ML-r2SCAN gives SnCa2Ba2As2P2 in Cc (remark: without LO-TO splitting) a highest optical phonon frequency at Γ of 302 1/cm.
ML-r2SCAN+U predicts that Cr4Al3YO16 in P2_1 (remark: without LO-TO splitting) has a highest optical phonon frequency at Γ of 982 1/cm.
ML-r2SCAN predicts that GaPt2Zr2Sb in I-42d (remark: without LO-TO splitting) has a highest optical phonon frequency at Γ of 235 1/cm.
ML-r2SCANh gives Ba2Na3KO4 in P2_1/m (remark: without LO-TO splitting) a highest optical phonon frequency at Γ of 432 1/cm.
ML-r2SCAN+rVV10 gives CrAlS3 in P3m1 (remark: without LO-TO splitting) a highest optical phonon frequency at Γ of 481 1/cm.
ML-r2SCAN gives RhMgO3 in R-3 (remark: without LO-TO splitting) a highest optical phonon frequency at Γ of 645 1/cm.
ML-r2SCAN gives Pd3Zn2Al2Zr3Sr in P-3m1 (remark: without LO-TO splitting) a highest optical phonon frequency at Γ of 288 1/cm.
ML-r2SCAN predicts that ZnAu2Sc in P4/mmm (remark: without LO-TO splitting) has a highest optical phonon frequency at Γ of 206 1/cm.
ML-r2SCAN+U gives Li2NiW2O8 in P-1 (remark: without LO-TO splitting) a highest optical phonon frequency at Γ of 905 1/cm.
ML-PBE0 predicts that Zr2ScNaO6 in R-3 (remark: without LO-TO splitting) has a highest optical phonon frequency at Γ of 688 1/cm.
ML-r2SCAN gives WY2O6 in P2_12_12_1 (remark: without LO-TO splitting) a highest optical phonon frequency at Γ of 860 1/cm.
ML-r2SCAN+rVV10 predicts that SrYCuTe2In in Cmcm (remark: without LO-TO splitting) has a highest optical phonon frequency at Γ of 175 1/cm.
ML-r2SCAN gives MoLi2O4 in C2 (remark: without LO-TO splitting) a highest optical phonon frequency at Γ of 904 1/cm.
ML-r2SCAN predicts that FeBiSe in P21/c (remark: without LO-TO splitting) has a highest optical phonon frequency at Γ of 248 1/cm.
ML-r2SCAN gives V3MnBaCs3O10 in P-3m1 (remark: without LO-TO splitting) a highest optical phonon frequency at Γ of 900 1/cm.
ML-r2SCAN predicts that morinite (NaCa2Al2(PO4)2(OH)F4·2H2O) (remark: without LO-TO splitting) has a highest optical phonon frequency at Γ of 3508 1/cm.
ML-r2SCAN gives In4SrMgS8 in R3m (remark: without LO-TO splitting) a highest optical phonon frequency at Γ of 367 1/cm.
ML-r2SCAN gives Ra2Ca4ScNb5O20 in P21/m (remark: without LO-TO splitting) a highest optical phonon frequency at Γ of 876 1/cm.
ML-r2SCAN+U gives olivine NiLiAsO4 (remark: without LO-TO splitting) a highest optical phonon frequency at Γ of 895 1/cm.
ML-r2SCAN+U predicts that Ni15ZnSi8O32 in C2/m (remark: without LO-TO splitting) has a highest optical phonon frequency at Γ of 906 1/cm.
ML-r2SCAN predicts that ZrHf2P3N9 in P-1 (remark: without LO-TO splitting) has a highest optical phonon frequency at Γ of 1092 1/cm.
ML-r2SCAN+rVV10 gives K9Li8Sb3As2Se10 in P-1 (remark: without LO-TO splitting) a highest optical phonon frequency at Γ of 382 1/cm.
ML-HSEsol predicts that Rb2CdSnSe4 in I-42m (remark: without LO-TO splitting) has a highest optical phonon frequency at Γ of 246 1/cm.
ML-r2SCAN0 predicts that HfY2O5 in C2/m (remark: without LO-TO splitting) has a highest optical phonon frequency at Γ of 769 1/cm.